Surrogate-model predictions

{"formula": "litharge-type SnO", "case": "complex of F replacing an O atom and a La atom occupying a Sn site", "xc": "ML-predicted HSE06", "equilibrium binding energy at the conduction band's bottom [eV]": 0.47}
{"formula": "low quartz (SiO2)", "case": "complex of the O vacancy and an extra, interstitial Cr atom", "xc": "ML-estimated HSE06", "binding energy associated with v_O(0) + Cr_i(+1) → v_O–Cr_i(+1) [eV]": 0.93}
{"formula": "h-BN", "case": "As on B's site next to Ga on B's site", "xc": "surrogate HSE06", "binding energy (positive if they attract) (As_B(0) + Ga_B(-2) → As_B–Ga_B(-2)) [eV]": 0.77}
{"formula": "C", "sg": "Fd-3m", "case": "nearest-neighbor pair of a Li atom at an interstitial site and Mg substituting for C", "xc": "ML-HSE06", "binding energy (positive if they attract) (Mg_C(-1) + Li_i(+1) → Mg_C–Li_i(0)) [eV]": 3.44}
{"formula": "orthorhombic Si2N2O", "case": "Ga_Si-S_O complex", "xc": "surrogate HSE06", "E_B (neutral) [eV]": 1.5}
{"formula": "rock-salt MgO", "case": "Hf on Mg's site next to Lu on Mg's site", "xc": "surrogate HSE06", "charge-neutral pair binding energy [eV]": 0.78}
{"formula": "β-Si3N4", "case": "single In atom replacing Si immediately neighbouring a single Mg atom replacing Si", "xc": "estimated HSE06", "binding energy (attraction positive) for In_Si(-1) + Mg_Si(0) → In_Si–Mg_Si(-1) [eV]": 0.48}
{"formula": "hexagonal La2O3", "sg": "P-3m1", "case": "zirconium substituting for lanthanum beside iron in place of one lanthanum atom", "xc": "ML-estimated HSE06", "binding energy in the neutral charge state [eV]": 2.4}
{"formula": "4H-SiC", "case": "complex of Mg occupying one Si site and B on the C sublattice at nearest-neighbour separation", "xc": "estimated HSE06", "fixed-charge binding energy for B_C(0) + Mg_Si(+1) → B_C–Mg_Si(+1) [eV]": 1.51}
{"formula": "zinc-blende GaP", "case": "Y_Ga-Na_i pair", "xc": "ML-HSE06", "complex binding energy, Y_Ga(0) + Na_i(+1) → Y_Ga–Na_i(+1) [eV]": 0.13}
{"formula": "silicon", "case": "interstitial Co atom paired with an interstitial N atom at nearest-neighbour distance", "xc": "estimated HSE06", "fixed-charge binding energy for Co_i(+1) + N_i(-1) → Co_i–N_i(0) [eV]": 1.56}
{"formula": "zinc-blende GaAs", "sg": "F-43m", "case": "one Ti atom in place of a host Ga atom in the first coordination shell of substitutional Te on the As site", "xc": "ML-estimated HSE06", "E_B (neutral) [eV]": 0.15}
{"formula": "m-HfO2", "case": "Li in place of one Hf atom paired with a Zr atom occupying a Hf site", "xc": "ML-predicted HSE06", "energy gain upon Li_Hf(0) + Zr_Hf(0) → Li_Hf–Zr_Hf(0) [eV]": 0.06}
{"formula": "wurtzite AlN", "case": "one B atom in place of a host Al atom paired with K at an interstitial site at nearest-neighbour distance", "xc": "estimated HSE06", "charge-conserving binding energy for B_Al(+1) + K_i(+1) → B_Al–K_i(+2) [eV]": 0.18}
{"formula": "wurtzite gallium(III) nitride", "sg": "P63mc", "case": "defect pair of vanadium in an interstitial position and a cadmium-for-gallium substitution", "xc": "ML-predicted hybrid DFT (HSE06)", "Eb for Cd(Ga)^{-1} + vanadium(i)^{+1} ⇌ (Cd(Ga)–vanadium(i))^{0} (> 0 is attractive) [eV]": 0.95}
{"formula": "2H-WSe2", "case": "Ga on W's site next to P on Se's site", "xc": "ML-estimated HSE06", "neutral binding energy [eV]": 0.74}
{"formula": "Hf0.5Zr0.5O2 in hafnia's polar orthorhombic form, with Hf and Zr in alternate (001) planes", "case": "nearest-neighbor pair of substitutional Mn on the Zr sublattice and La replacing a Hf atom", "xc": "ML-HSE06", "complex binding energy for total charge -2 [eV]": 0.15}
{"formula": "β-Ga2O3", "case": "Ca_Ga-Cl_i pair", "xc": "estimated HSE06", "pair binding energy at total charge 0 [eV]": 0.87}
{"formula": "ZB InP", "case": "nearest-neighbour configuration of Ca substituting for In and Be substituting for In", "xc": "ML-HSE06", "binding energy of the pair in charge state 0 [eV]": 0.31}
{"formula": "rutile TiO2", "sg": "P42/mnm", "case": "C_Ti-Fe_Ti complex", "xc": "surrogate HSE06", "binding energy of the complex formed via C_Ti(0) + Fe_Ti(0) → C_Ti–Fe_Ti(0) [eV]": 0.27}
{"formula": "CuAu-I ordered InGaAs2", "case": "1NN complex of substitutional Be on the Ga site with the Cl_As substitutional defect, an ordered alloy", "xc": "ML-predicted HSE06", "binding energy (positive if they attract) (Be_Ga(-1) + Cl_As(+2) → Be_Ga–Cl_As(+1)) [eV]": 0.86}
{"formula": "θ-Al2O3", "case": "Li_i-Ni_i complex", "xc": "ML-HSE06", "charge-neutral pair binding energy [eV]": 0.51}
{"formula": "diamond-cubic Ge", "case": "Cr_Ge-S_Ge pair", "xc": "estimated HSE06", "E_B (neutral) [eV]": 0.77}
{"formula": "rhombohedral perovskite LaAlO3", "case": "Zn at a site normally held by Al in the first coordination shell of a single Hf atom replacing Al", "xc": "ML-predicted HSE06", "binding energy (positive if they attract) (Hf_Al(+1) + Zn_Al(-1) → Hf_Al–Zn_Al(0)) [eV]": 0.27}
{"formula": "crystalline InGaZnO4, with Ga and Zn ordered in rows", "case": "nearest-neighbor pair of a Li interstitial and interstitial H", "xc": "estimated HSE06", "pair binding energy (H_i(+1) + Li_i(+1) → H_i–Li_i(+2)) [eV]": -0.17}
{"formula": "rutile GeO2", "case": "Si_Ge-C_i pair", "xc": "ML-HSE06", "stabilization energy of the pair in Si_Ge(0) + C_i(+2) → Si_Ge–C_i(+2) [eV]": 0.54}
{"formula": "HfSiO4", "sg": "I41/amd", "case": "W-on-Si substitution adjacent to a single Nb atom replacing Hf", "xc": "surrogate HSE06", "pair binding energy (Nb_Hf(+1) + W_Si(+1) → Nb_Hf–W_Si(+2)) [eV]": 0.02}
{"formula": "wurtzite ZnO", "case": "substitutional Ag on the Zn site next to a single Zr atom replacing Zn", "xc": "ML-predicted HSE06", "binding energy with pair and constituents neutral [eV]": 2.45}
{"formula": "rutile SnO2", "case": "C_O-Cd_Sn pair", "xc": "estimated HSE06", "binding energy (positive if they attract) (Fermi level at the conduction band's bottom) [eV]": 1.64}
{"formula": "bixbyite In2O3", "case": "complex of an Al atom occupying an In site and S on the O site", "xc": "ML-HSE06", "E_B (neutral) [eV]": 0.32}
{"formula": "zinc-blende BAs", "case": "substitutional Na on the B sublattice paired with an extra, interstitial Be atom", "xc": "ML-HSE06", "binding energy (attraction positive) for Na_B(0) + Be_i(0) → Na_B–Be_i(0) [eV]": 0.68}
{"formula": "cubic Sc2O3", "sg": "Ia-3", "case": "Be at a Sc site paired with a V_Sc vacancy", "xc": "surrogate HSE06", "fixed-charge binding energy (q = 0) [eV]": 1.42}